Output of a DFT surrogate for real and hypothetical materials (not first-principles results).

formula & symmetry & method & hydrogen adsorption energy calculated with the RPBE functional [eV] \\
\hline
orthorhombic Ni2Y3Ge2(010) & Immm, No. 71 & ML-RPBE & -0.7 \\